Estimates from a network trained on simulations.

crystal  space group  theory  E(VB) − E(VB−1) in the spin channel of the valence-band maximum [eV]
Mn2GaUO6  P21/c  ML-r2SCAN+U  0.001
NaGdZrWS6  P21  ML-r2SCAN  0.019